Estimates, from a fitted model

# ML-estimated bandgap [eV]; ML-estimated enthalpy of formation [eV/atom]; ML-estimated θ_D [K]; ML-estimated atomic volume [Å³ per atom]; ML-estimated bulk modulus [GPa]
Ga4 Ge1 S7 3.22 -0.8 293 22.0 39.5
C1 S1 Sb1 (No. 14) 1.89 0.33 185 22.9 15.5
Mo2 S11 V2 (No. 14) 1.04 -0.67 251 21.3 23.1
Bi2Se1.18Te1.82 0.25 -0.21 168 31.9 39.3
GaAs<sub>0.77</sub>Bi<sub>0.23</sub> 0.48 -0.29 284 24.4 70
N5 Nd1 Si3 4.24 -1.4 666 11.68 167
PbS3Si 2.63 -0.73 214 23.6 31.1
NbAl<sub>0.7</sub>Bi<sub>0.3</sub>O<sub>4</sub> (No. 2) 3.45 -2.8 479 11.72 155
H<sub>1.88</sub>B<sub>0.03</sub>Al<sub>0.97</sub> 3.61 -0.03 433 11.11 24.4
Al1 Se4 V1 0.97 -0.78 193 24.3 24.9
BaY2NiS5 1.33 -2.0 291 22.1 65
Ag2ZnSn0.57Si0.43S4 2.36 -0.54 244 21.8 59
Si0.94Au0.06 0.62 -0.01 498 18.42 97
K1 O4 Rb1 S1 7.45 -2.1 294 16.49 29.4
Cs<sub>2</sub>AgTbBr<sub>4.3</sub>I<sub>1.7</sub> (No. 225) 3.64 -1.8 125 37.5 18.6
Br1 Cl3 Cu1 K2 1.82 -1.6 175 27.5 18.3
In<sub>0.1</sub>Ga<sub>0.9</sub>As 1.26 -0.39 326 23.1 72
La1.2Bi0.8O3 (C2/m) 2.91 -2.7 277 17.01 73
CuCCl0.3S0.7NI0.04 3.86 0.09 236 17.51 34.5
Y<sub>0.9</sub>Tb<sub>0.1</sub>As<sub>3</sub>O<sub>9</sub> 4.84 -2.0 389 13.81 69
Cr<sub>0.2</sub>Mo<sub>0.8</sub>F<sub>2</sub> 2.25 -2.3 287 13.97 46.7
Cd1 Cs1 Se3 Tm1 2.53 -1.5 162 30.7 25.1
Cs1 O4 Sb1 Ti1 3.13 -2.4 255 18.28 40.4
Ag2 Cd1 I4 3.06 -0.52 91.0 36.6 12.9